ML-r2SCAN with HSE06 band edges gives B at the Ge position (B_Ge) in Ge₇Si₉ in Pm, no. 6 (defect formation energy minimized over growth conditions) (remark: further charges may be stable) a defect formation enthalpy with the Fermi energy at midgap of 0.58 eV.
ML-r2SCAN with HSE06 band edges predicts that Pd on the Re site (Pd_Re) in PdRe₂O₈ in P4̄, no. 81 (defect formation energy minimized over growth conditions) (remark: further charges may be stable) has a defect formation enthalpy with the Fermi energy at midgap of 4.05 eV.
an ML model of the study of a defect (r2SCAN, against HSE06's band edges) gives the Ag interstitial (Agᵢ) in cotunnite SrF₂ (remark: further charges may be stable) a formation energy of the defect with the Fermi level at mid-gap, under growth conditions that favour it of 3.94 eV.
ML-r2SCAN with HSE06 band edges predicts that an O-site vacancy (V_O) in fergusonite TbTaO₄ (defect formation energy minimized over growth conditions) (remark: further charges may be stable) has a defect formation enthalpy with the Fermi energy at midgap of 0.08 eV.
ML-r2SCAN with HSE06 band edges predicts that a C interstitial (Cᵢ) in GeC in R3m, no. 160 (defect formation energy minimized over growth conditions) (remark: further charges may be stable) has a defect formation enthalpy with the Fermi energy at midgap of 6.10 eV.
an ML model of the study of a defect (r2SCAN, against HSE06's band edges) gives the Rb interstitial (Rbᵢ) in Li₂BaSnS₄ in I4̄2m, no. 121 (remark: further charges may be stable) a formation energy of the defect with the Fermi level at mid-gap, under growth conditions that favour it of 2.47 eV.
ML-r2SCAN with HSE06 band edges predicts that a K-site vacancy (V_K) in K₄ZnW₃O₁₂ in P1̄, no. 2 (defect formation energy minimized over growth conditions) (remark: further charges may be stable) has a defect formation enthalpy with the Fermi energy at midgap of 0.32 eV.
ML-r2SCAN with HSE06 band edges predicts that a Bi substitutional (Bi_Si) in Si in Fd3̄m, no. 227 (defect formation energy minimized over growth conditions) (remark: further charges may be stable) has a defect formation enthalpy with the Fermi energy at midgap of 1.39 eV.